Estimates, from a fitted model

# ML-estimated formation enthalpy [eV per atom]; ML-estimated point of fusion [kelvin]; ML-estimated average atomic volume [Å³]; ML-estimated bulk modulus [GPa]; ML-estimated Debye temperature [K]
Rb<sub>2</sub>NaNdCl<sub>6</sub> -2.4 1017 30.8 19.6 192
Dy<sub>5</sub>Sb<sub>3</sub> -1.1 2290 27.2 69 224
Yb0.7Lu0.3CoO2.985 -2.6 1953 10.13 201 460
NdCN<sub>2</sub>F -1.8 1462 12.66 98 382
Mg<sub>1.87</sub>Ga<sub>1.13</sub>O<sub>4</sub> -2.7 2002 10.37 164 632
monoclinic Li<sub>8</sub>MgSeO<sub>8</sub> (P2<sub>1</sub>/c, #14) -2.1 1241 9.65 76 640
Nb<sub>5</sub>V<sub>2</sub> -0.02 2183 16.98 163 287
cubic Sn<sub>0.693</sub>Mn<sub>0.297</sub>O (Fm-3m, #225) -1.6 1170 16.76 47.0 272
V<sub>5</sub>Al<sub>3</sub> -0.24 1734 14.37 144 474
RbBi5 -0.18 616 35.0 31.5 106
ordered Sn<sub>0.625</sub>Ge<sub>0.375</sub> 0.01 672 29.6 55 249
RhB2 -0.26 1771 8.92 260 593
AgB<sub>5</sub>O<sub>8</sub> -2.4 1020 10.59 74 457
I<sub>2</sub>O<sub>3</sub> -0.36 614 18.17 29.0 205
RbCe3MnAs4 -1.3 1625 28.0 38.0 197
Mn2Ru -0.10 1685 13.03 166 420
S<sub>3</sub>Br<sub>2</sub> -0.12 341 28.7 9.1 140
F<sub>18</sub>Pb<sub>3</sub>Tb<sub>2</sub> -2.8 881 14.73 44.6 247
Li<sub>2</sub>Sc<sub>3</sub>Dy<sub>2</sub>O<sub>3</sub>F<sub>11</sub> -4.0 1485 11.89 96 429
GaI -0.43 586 32.8 19.9 155
Li8Sn3 -0.37 1016 18.18 28.9 336
Zr<sub>0.32</sub>Sc<sub>0.68</sub>N -2.1 3062 11.38 220 759
Ni5Si3 -0.49 1448 11.26 189 462
NbFe<sub>1.342</sub>Ni<sub>0.05</sub>Te<sub>3</sub> -0.36 1237 23.3 39.2 191